Crystal  Theory  Remark  n-type Schottky barrier [eV]
Pd2As on 6H-SiC(000-1)  ML-r²SCAN with HSE06 band edges  this method failed a lab check  0.9
c-BN (001) contacted by Er  ML-r²SCAN with HSE06 band edges  this method failed a lab check; 4f levels left out  3.5
6H-SiC (000-1) contacted by NiSi  ML-r²SCAN with HSE06 band edges  this method failed a lab check  1.5
Ge (001) contacted by ZrCr2  ML-r²SCAN with HSE06 band edges  this method failed a lab check  0.4
4H-SiC (000-1) contacted by MoB  ML-r²SCAN with HSE06 band edges  this method failed a lab check  1.2
SrSi on InGaP2(001)  ML-r²SCAN with HSE06 band edges  this method failed a lab check  0.6
Si (110) contacted by Hf3Ge2, with interfacial Al  ML-r²SCAN with HSE06 band edges  this method failed a lab check  0.4
Si (001) contacted by Fe3Si, with interfacial Hf  ML-r²SCAN with HSE06 band edges  this method failed a lab check  0.4
Zr3Cu4Si2 on Si(111), with segregated Pt  ML-r²SCAN with HSE06 band edges  this method failed a lab check  0.4
GaSb (001) contacted by VRh3  ML-r²SCAN with HSE06 band edges  this method failed a lab check  0.5
Ni3Si on GaN(10-10)  ML-r²SCAN with HSE06 band edges  this method failed a lab check  1.1
ReSi on ZnO(0001)  ML-r²SCAN with HSE06 band edges  this method failed a lab check  -0.8
TiCu2Al on H-terminated diamond(110)  ML-r²SCAN with HSE06 band edges  this method failed a lab check  4.9
VPt on 6H-SiC(0001)  ML-r²SCAN with HSE06 band edges  this method failed a lab check  1.5
Mg2La on AlGaSb2(001)  ML-r²SCAN with HSE06 band edges  this method failed a lab check  0.2
Cd2SeTe (001) contacted by LaH2  ML-r²SCAN with HSE06 band edges  this method failed a lab check  -0.4
ZnTe (110) contacted by RhAs  ML-r²SCAN with HSE06 band edges  this method failed a lab check  1.2
4H-SiC (0001) contacted by Gd5Si3  ML-r²SCAN with HSE06 band edges  this method failed a lab check; 4f levels left out  1.0
4H-SiC (0001) contacted by TiB2  ML-r²SCAN with HSE06 band edges  this method failed a lab check  0.9
LaB6 on AlN(10-10)  ML-r²SCAN with HSE06 band edges  this method failed a lab check  2.4
AlP (001) contacted by ErPt3  ML-r²SCAN with HSE06 band edges  this method failed a lab check; 4f levels left out  0.7
Ni3Ge on diamond(111)  ML-r²SCAN with HSE06 band edges  this method failed a lab check  4.3
AlN (000-1) contacted by ScNi2  ML-r²SCAN with HSE06 band edges  this method failed a lab check  1.5
HfC on AlN(0001)  ML-r²SCAN with HSE06 band edges  this method failed a lab check  3.2